Estimates, from a fitted model

compound | ML-estimated ionization potential [eV]
ZrS1.18Se0.82 | 6.59
HSr<sub>2</sub>Al(CN<sub>2</sub>)<sub>4</sub> | 6.08
CLi<sub>6</sub>NSnI<sub>3</sub> | 4.91
ZnSn<sub>0.97</sub>Ge<sub>0.03</sub>P<sub>2</sub> | 5.63
Zr<sub>0.6</sub>Hf<sub>0.4</sub>O<sub>2</sub> | 7.80
RbHgC3Se3N3 | 6.63
OH6N0.96Cr0.04GeBr3 | 6.09
Ca<sub>3</sub>Mg<sub>6</sub>Li<sub>6</sub>P<sub>8</sub> | 4.50
AsIrO4 | 6.91
SnH<sub>5</sub>CN<sub>2</sub>Cl<sub>3</sub> | 6.83
Na<sub>2</sub>AgP | 3.33
Cs<sub>3</sub>Na<sub>12</sub>In<sub>2</sub>Sb<sub>3</sub>P<sub>4</sub> | 2.65
Li<sub>4</sub>Cu<sub>2</sub>Mg(SiN<sub>3</sub>)<sub>2</sub> | 3.66
Li<sub>3</sub>Pt<sub>2</sub>S<sub>4</sub> (Pnma) | 5.61